Surrogate-model predictions

Compound, Space group, Case, Functional, Result
anatase TiO2, -, Cu atom occupying a Ti lattice site next to a Zr atom occupying a Ti lattice site, estimated HSE06 hybrid DFT, pair binding energy for (Cu_{Ti}-Zr_{Ti})• from Cu_{Ti}• + Zr_{Ti}× (isolated defects minus complex) 0.13 eV
2H-MoS2, P63/mmc, O atom occupying a S lattice site next to Li in an interstitial position, surrogate HSE06 hybrid DFT, pair binding energy for (O_{S}-Li_{i})• from O_{S}× + Li_{i}• (isolated defects minus complex) 0.09 eV
monoclinic ZrO2, P21/c, In on Zr's site next to P on O's site, surrogate HSE06 hybrid DFT, pair binding energy for neutral defects (isolated defects minus complex) 2.81 eV
α-Al2O3, R-3c, N atom occupying an O lattice site next to a Si atom occupying an O lattice site, surrogate HSE06 hybrid DFT, pair binding energy for (N_{O}-Si_{O})• from N_{O}′ + Si_{O}•• (isolated defects minus complex) 3.05 eV
diamond cubic Si, Fd-3m, interstitial Na next to interstitial Si, ML-predicted HSE06 hybrid DFT, pair binding energy for (Na_{i}-Si_{i})• from Na_{i}• + Si_{i}× (isolated defects minus complex) 0.56 eV
beta-Si3N4, P63/m, Li atom occupying a Si lattice site next to a Se atom occupying a N lattice site, ML-HSE06 hybrid DFT, pair binding energy for neutral defects (isolated defects minus complex) 6.46 eV
ceria (CeO2), -, Sc atom occupying a Ce lattice site next to a Ti atom occupying a Ce lattice site, ML-HSE06 hybrid DFT, pair binding energy for (Sc_{Ce}-Ti_{Ce})•• from Sc_{Ce}• + Ti_{Ce}• (isolated defects minus complex) 0.61 eV
zincblende ZnS, F-43m, Cl in an interstitial position next to Fe in an interstitial position, ML-predicted HSE06 hybrid DFT, pair binding energy for Fermi energy at the conduction band edge (isolated defects minus complex) 0.38 eV
bromellite (BeO), -, B atom occupying a Be lattice site next to a Zr atom occupying a Be lattice site, surrogate HSE06 hybrid DFT, pair binding energy for (B_{Be}-Zr_{Be})••• from B_{Be}• + Zr_{Be}•• (isolated defects minus complex) -1.07 eV
quartz (SiO2), P3221, Y atom occupying a Si lattice site next to H in an interstitial position, ML-predicted HSE06 hybrid DFT, pair binding energy for (Y_{Si}-H_{i})• from Y_{Si}× + H_{i}• (isolated defects minus complex) 1.35 eV
4H-SiC, -, In atom occupying a Si lattice site next to a Mg atom occupying a Si lattice site, estimated HSE06 hybrid DFT, pair binding energy for neutral defects (isolated defects minus complex) 0.38 eV
gallium arsenide (GaAs), -, Mo atom occupying a Ga lattice site next to a N atom occupying an As lattice site, ML-estimated HSE06 hybrid DFT, pair binding energy for neutral defects (isolated defects minus complex) 0.45 eV